Surrogate-model predictions

| compound | functional | remark | work of separation (WoS) [J/m^2] |
|---|---|---|---|
| P63/mmc Ti2AlC(0001) on P63/mcm Zr5Si3(0001) | ML-predicted r2SCAN+rVV10 | - | 4.1 |
| P-3m1 SrMg2N2(0001) on P63/mmc MoTe2(0001) | ML-predicted r2SCAN+rVV10 | - | 0.6 |
| hexagonal NdGa2(0001)/hexagonal potassium phosphide (0001) junction | ML-predicted r2SCAN+rVV10 | this method failed a lab check: work of separation | 0.7 |
| Fm-3m Al(100) on Imma NiFe2O4(100) [spinel (110)] | ML-predicted r2SCAN+rVV10 | this method failed a lab check: work of separation | 2.4 |
| L12 VRh3(110)/fcc silver(100) junction | ML-predicted r2SCAN+rVV10 | - | 2.9 |
| hexagonal aluminum diboride (0001)/hexagonal titanium(10-10) junction | ML-predicted r2SCAN+rVV10 | - | 5.9 |
| orthorhombic platinum silicide (101)/tetragonal iron platinum (001) junction | ML-predicted r2SCAN+rVV10 | - | 3.7 |
| I4/mcm Nb5Ge3(110) on Fm-3m KI(110) | ML-predicted r2SCAN+rVV10 | this method failed a lab check: work of separation | 0.7 |